Estimates for ideal, clean interfaces

| Formula | Theory | Remark | Interfacial work of separation [J m⁻²] |
|---|---|---|---|
| tetragonal WSi2 (001) deposited on cubic RhSi (100) | estimated r²SCAN+rVV10 | - | 3.41 |
| hexagonal Ti5Si3 (10-10) deposited on cubic MgS (100) | estimated r²SCAN+rVV10 | this method failed a lab check: work of separation | 1.71 |
| cubic ScB12 (111) deposited on cubic Ag (111) | estimated r²SCAN+rVV10 | - | 2.35 |
| cubic Au (100) deposited on hexagonal Cd (0001) | estimated r²SCAN+rVV10 | - | 2 |
| Pnma Cr3C2(100) on P-421c Pd4Se(110) | estimated r²SCAN+rVV10 | - | 4.19 |
| trigonal Pr2O2Se (0001) deposited on cubic CaF2 (111) | estimated r²SCAN+rVV10 | - | 1.31 |
| P63/mmc Re(0001) on P63/mmc Zr(10-11) | estimated r²SCAN+rVV10 | - | 4.61 |
| tetragonal FePd (101) deposited on trigonal SrGeTeO6 (11-20) | estimated r²SCAN+rVV10 | this method failed a lab check: work of separation | 2.02 |
| monoclinic Pt3Si (110) deposited on orthorhombic BaPdS2 (110) | estimated r²SCAN+rVV10 | this method failed a lab check: work of separation | 1.2 |
| cubic HoTl (100) deposited on rhombohedral LaCuO3 (01-12) | estimated r²SCAN+rVV10 | - | 6.57 |
| cubic Cu (111) deposited on cubic DyNiSb (100) | estimated r²SCAN+rVV10 | this method failed a lab check: work of separation | 2.33 |
| cubic Bi4Ge3O12 (100) deposited on cubic MgIn2S4 (100) | estimated r²SCAN+rVV10 | - | 0.85 |
| cubic Co2FeSi (110) deposited on cubic YPt2 (110) | estimated r²SCAN+rVV10 | - | 3.48 |
| Pm-3m ScAl3(110) on P-3m1 ZrTe2(0001) | estimated r²SCAN+rVV10 | - | 0.94 |
| trigonal GaPO4 (0001) deposited on rhombohedral NaBiO3 (0001) | estimated r²SCAN+rVV10 | - | 0.51 |
| P-62m Pt2Ge(11-21) on Pnma ZrPtGe(101) | estimated r²SCAN+rVV10 | - | 3.18 |
| cubic V3Si (110) deposited on cubic LuRh2 (111) | estimated r²SCAN+rVV10 | - | 5.09 |
| hexagonal Ni3N (10-11) deposited on tetragonal PbTiO3 (100) | estimated r²SCAN+rVV10 | this method failed a lab check: work of separation | 2.04 |
| hexagonal PtSb (10-10) deposited on monoclinic HgCdO2 (11-1) | estimated r²SCAN+rVV10 | this method failed a lab check: work of separation | 0.7 |
| P6422 TaSi2(0001) on Fm-3m YN(100) | estimated r²SCAN+rVV10 | this method failed a lab check: work of separation | 1.8 |
| hexagonal LaZn5 (10-10) deposited on tetragonal ZnSnP2 (110) | estimated r²SCAN+rVV10 | this method failed a lab check: work of separation | 2.28 |
| tetragonal Mo2N (100) deposited on orthorhombic YSi (010) | estimated r²SCAN+rVV10 | - | 2.26 |
| cubic InTe (111) deposited on cubic MgPd (110) | estimated r²SCAN+rVV10 | - | 1.41 |
| Fd-3m HfMo2(100) on R32 Ni3S2(10-11) | estimated r²SCAN+rVV10 | - | 3.56 |
| cubic K3AuO (100) deposited on rhombohedral BaSnF6 (10-10) | estimated r²SCAN+rVV10 | - | 0.48 |
| NiAl (110) coating on ZrSi (210) | estimated r²SCAN+rVV10 | this method has passed no lab check, and failed one on pairs that react | 2.8 |
| rhombohedral CdCN2 (01-12) deposited on orthorhombic Sr2SnS4 (100) | estimated r²SCAN+rVV10 | - | 0.58 |
| monoclinic Ta2Se3 (10-1) deposited on rhombohedral Mo3Te4 (01-12) | estimated r²SCAN+rVV10 | - | 0.52 |
| hexagonal Be (0001) deposited on tetragonal BaZrN2 (001) | estimated r²SCAN+rVV10 | this method failed a lab check: work of separation | 1.07 |
| monoclinic TiS3 (10-1) deposited on cubic Si (110) | estimated r²SCAN+rVV10 | - | 1.64 |
| cubic PdSb2 (100) deposited on cubic YPd3 (100) | estimated r²SCAN+rVV10 | - | 2.56 |
| P4132 Nb3Al2C(100) on I41md NbP(001) | estimated r²SCAN+rVV10 | - | 4.12 |